Estimates, from a fitted model

# ML-estimated band gap [eV]; ML-estimated total thermal conductivity [W/m·K]; ML-estimated temperature of fusion [kelvins]
ZnSe0.94S0.06: 2.65, 7.6, 1699
Ga0.9Mn0.1N: 2.97, 25.1, 2019
Tl0.9In0.96Sn0.04Se2 (thallium indium tin selenide): 1.48, 0.50, 1014
SrTi0.98Sc0.02O3 (strontium titanium scandium oxide): 3.21, 9.0, 2284
PdRb2Se8: 1.49, 0.82, 736
Br15CdCl2Ta3: 2.54, 0.53, 568
AsHg3La3N4O16: 3.42, 1.12, 948
BrI6O5P: 1.78, 0.89, 470
RbSrClO3F: 5.29, 0.92, 858
In0.9Ga0.1P (indium gallium phosphide): 1.48, 16.4, 1260
Rb3LuCl6 (rubidium lutetium chloride): 6.97, 1.00, 1094
Sm4PtO7 (samarium platinum oxide): 2.57, 2.38, 2352
CsGeTaS5: 1.86, 0.87, 1187
RbI0.85F0.15: 5.73, 1.02, 893
GaP0.96Sb0.04: 2.12, 37.0, 1567
SrMnTi2O6 (strontium manganese titanium oxide): 2.13, 2.47, 1846